Approximate values: calculated results with some random noise added.

For a Hf dopant on a Si site complexed with a N vacancy (Hf_{Si}–V_{N}) in β-silicon nitride (P6_3/m, no. 176), we find the approximate hybrid DFT (HSE06) association energy (positive = bound) for neutral defects to be 2.2 eV.
Approximate HSE06+SOC change in electron barrier height (ΔΦ_B,n) for substitutional In on Ge site 3 of plane 1, with 2 Ge and 2 Si nearest neighbors, in sample 7 of an amorphous Ti0.50(Si,Ge)0.50 contact to Si0.5Ge0.5: 0.34 eV.
At the approximate r²SCAN+rVV10 with HSE06 band edges level, the E_v(bottom layer) - E_v(top layer) for a bilayer with BN on top of BiOCl (remark: this method failed a lab check: barrier for holes) is about -1.27 eV.
The approximate DFT (r2SCAN) data give the (+1/0) defect level above the top of the valence band for an indium–phosphorus divacancy (V_{In}–V_{P}) in cubic indium phosphide (F-43m, no. 216) as about -0.15 eV.
With approximate PBE0, the (+2/0) defect level above the top of the valence band for a Hf dopant on an Al site complexed with a Hf dopant on an Al site (Hf_{Al}–Hf_{Al}) in rhombohedral perovskite lanthanum aluminate (remark: the host may rearrange around Hf_Al–Hf_Al(0)) is about 5.23 eV.
Checked the approximate DFT (r2SCAN) minimum segregation energy for Ni in Ir at 850 K and got about -0.1 eV.
We report the approximate hybrid DFT (HSE06) association energy (positive = bound) for F_{O}^{+1} + V_{Al}^{-3} -> (F_{O}-V_{Al})^{-2} for a F dopant on an O site complexed with an Al vacancy (F_{O}–V_{Al}) in corundum (alumina) (remark: v_Al can rearrange into a lower defect) as about 1.71 eV.
The approximate r²SCAN+rVV10 with HSE06 band edges E_c(top layer) - E_c(bottom layer) for a bilayer with PtTeSe on top of Mo0.25W0.75S2 is about -0.50 eV.
In this work, the work of separation (WoS) for F-43m BAs (110) covered by Pnnm RuAs2 (010) at the approximate r²SCAN+rVV10 level is about 1.5 J m⁻².
According to approximate hybrid DFT (HSE06), the ΔE for impurity transfer (bulk Si → bulk Si0.75Ge0.25) for an interfacial Sn_Ge or Sn_Si defect in the Si0.75Ge0.25/Si(001) heterostructure (impurity sheet density 1.69×10¹⁴ cm⁻²) (remark: the alloy is an ordered stand-in) equals about -0.04 eV.
What does approximate DFT (r2SCAN) give for the E_seg (relative to bulk Si0.5Ge0.5) of Li_i at the Si0.5Ge0.5/Ge(001) heterointerface (impurity sheet density 1.55×10¹⁴ cm⁻²) (remark: the alloy is an ordered stand-in)? 0.11 eV.
When an Immm Nb3B4 (001) contact to Pnma CaSc2O4 (001) (remark: this method failed a lab check: a barrier's change between two metals on one substrate) is treated with approximate r²SCAN+rVV10 with HSE06 band edges, the hole barrier height is 4.2 eV.
